# Surrogate-model predictions

When the interface of Sr$_{0.5}$Pb$_{0.5}$Sn$_{0.75}$Ti$_{0.25}$O$_{3}$ with Ba$_{0.5}$Sr$_{0.5}$TiO$_{3}$, strained to Ca$_{0.5}$Pb$_{0.5}$Zr$_{0.5}$Hf$_{0.5}$O$_{3}$ (001) is calculated with an ML model of a dielectric-dependent hybrid + spin-orbit coupling (remark: this method failed a lab check), the valence band step from Ba$_{0.5}$Sr$_{0.5}$TiO$_{3}$ to Sr$_{0.5}$Pb$_{0.5}$Sn$_{0.75}$Ti$_{0.25}$O$_{3}$ is 0.23 eV.
We ran an ML model of a dielectric-dependent hybrid + spin-orbit coupling on the interface of PbZrO$_{3}$ with PbHfO$_{3}$, strained to AgNbO$_{3}$ (001) (remark: this method failed a lab check) and found that its valence band step from PbHfO$_{3}$ to PbZrO$_{3}$ is 0.08 eV.